Surrogate-model predictions

## rock-salt MgO, diffusing Cr interstitials in charge state 0
ML-predicted r2SCAN results
hopping barrier for long-range diffusion: 0.37 eV

## GaAs, Ni(i)^+2, zinc-blende
surrogate r2SCAN results
hopping barrier for long-range diffusion: 0.66 eV

## TaC (Fm-3m), S hopping via vacancies, rock-salt, on C's site, paired with a vacancy of C
ML-r2SCAN results
activation energy for migration: 3.73 eV

## CdTe (F-43m), Br atom at an interstitial site with charge +1, zinc-blende
ML-r2SCAN results
hopping barrier for long-range diffusion: 0.62 eV

## Si (Fd-3m), interstitial Sn diffusion, diamond-cubic, charge +1
ML-predicted r2SCAN results
long-range migration barrier: 1.03 eV

## GaP (F-43m), Br on interstitial sites carrying total charge +1, zinc-blende
ML-predicted HSE06 results
migration energy: 1.29 eV

## ZnO, P_int, q = -1, wurtzite
ML-predicted r2SCAN results
migration enthalpy: 1.22 eV

## NiSi, F in interstitial configuration, orthorhombic
ML-predicted r2SCAN results
hopping barrier for long-range diffusion: 0.51 eV

## SiC (P63mc), Mn migration by the interstitial mechanism, 4H, charge +3
ML-estimated r2SCAN results
migration enthalpy: 2.82 eV

## GeO2 (P42/mnm), vacancy-mediated bromine diffusion, rutile, on O's site, paired with a vacancy of O, charge +1
ML-r2SCAN results
hopping barrier for long-range diffusion: 3.54 eV

## TiO2, interstitial Cr in the +6 charge state, rutile
ML-predicted r2SCAN results
migration energy: 0.9 eV

## zinc-blende ZnSe, +2 state of interstitial Hf atoms
ML-estimated HSE06 results
migration energy: 1.35 eV

## Al2O3 (R-3c), manganese hopping via vacancies, corundum, on Al's site, paired with a vacancy of Al, charge -4
surrogate r2SCAN results
kinetic barrier to long-range diffusion: 2.37 eV

## Ti (P63/mmc), Mn migration by the vacancy mechanism, hcp, on Ti's site, paired with a vacancy of Ti
estimated r2SCAN results
activation energy for migration: 0.72 eV

## AlAs (F-43m), vacancy-mediated Ga_Al (V_Al partner), q = -3, zinc-blende
ML-predicted r2SCAN results
migration energy: 2 eV

## bixbyite In2O3, Hf_i in the +2 charge state
ML-predicted r2SCAN results
migration barrier: 1.91 eV

## ZrO2 (P42/nmc), Re in interstitial configuration in charge state +3, tetragonal
estimated r2SCAN results
activation energy for migration: 2.56 eV

## HfSiO4, P on the O site paired with a O vacancy, q = -1, zircon-type
ML-HSE06 results
diffusion barrier: 4.19 eV

## BeO (P63mc), carbon migration by the vacancy mechanism, wurtzite, on O's site, paired with a vacancy of O, charge 0
ML-predicted r2SCAN results
kinetic barrier to long-range diffusion: 3.1 eV

## rutile SnO2, Mo in interstitial configuration in charge state +1
ML-r2SCAN results
long-range migration barrier: 0.96 eV

## Si2N2O, vacancy-mediated I_N (V_N partner) [-1], orthorhombic
surrogate r2SCAN results
migration energy: 4.72 eV

## CaF2 (Fm-3m), Ge migration by the vacancy mechanism, fluorite-type, on Ca's site, paired with a vacancy of Ca, charge -2
estimated r2SCAN results
rate-limiting migration barrier: 1.74 eV

## GaN (P63mc), W(i)^+1, wurtzite
ML-r2SCAN results
hopping barrier for long-range diffusion: 1.21 eV

## LiTaO3 (R3c), interstitial Ru diffusion, rhombohedral, charge +2
ML-predicted r2SCAN results
long-range migration barrier: 2.31 eV